## VAsO4F in C2/c, No. 15
ML-r²SCAN+U results
conduction-band effective mass: 2.67 mₑ